Compound, Symmetry, Functional, Drude plasma frequency [eV]
intermetallic Ba4CrPd, No. 15, ML-r2SCAN+rVV10, 1.46
YbAl4Ni3GeRh, No. 62, ML-r2SCAN, 3.52